Calculated results with some random noise added

compound & case & method & binding energy associated with N_O(0) + Zr_Ga(+1) → N_O–Zr_Ga(+1) [eV] \\
\hline
monoclinic Ga2O3 & N on O's site next to Zr on Ga's site & approximate HSE06 & -0.44 \\